Neural-network predictions for possibly hypothetical materials

We ran ML-r2SCAN on a SrHf electrode on a-Al2O3 (remark: a learned potential made the glass; this method failed a lab check) and found that its effective work function is 3.26 eV.
We ran ML-r2SCAN on ReLi2O3 (space group P6_3/mcm) (T = 300 K) and found that its isotopically pure lattice thermal conductivity is 4.7 W/(m K).
We ran ML-r2SCAN on largely disordered Mg3Nb on amorphous ZrO2 (remark: a learned potential made the glass; this method failed a lab check) and found that its effective work function is 3.51 eV.
We ran ML-r2SCAN on KCsAl2O9P2 (space group Pnma) (T = 300 K) and found that its isotopically pure lattice thermal conductivity is 0.94 W/(m K).
When HfGe2 on 6H-SiC(000-1) is calculated with ML-r2SCAN, the interface energy is 1.45 J/m².
We ran ML-r2SCAN on AgPtSbS3 (space group P212121) and found that its electron effective mass is 0.76 electron masses.
We ran ML-r2SCAN on Ru4NiZr5 (space group P4/mmm) and found that its plasma frequency is 3.63 eV.
When Ga2Au4Mg3 (space group C2/m) is calculated with ML-r2SCAN, the bulk modulus is 88 GPa.